Surrogate-model predictions

With surrogate HSE06 hybrid DFT, we obtain for a complex of Au incorporated on the Si sublattice and Ti incorporated on the Si sublattice in 4H-silicon carbide (remark: shallow levels aren't counted) a transition level above valence band (-2/-3) of 2.8 eV.

With ML-estimated HSE06 hybrid DFT, we obtain for a complex of Ba incorporated on the Hf sublattice and N incorporated on the O sublattice in o-hafnia [Pca2_1] (remark: shallow levels aren't counted) a transition level above valence band (+3/+1) of 1.66 eV.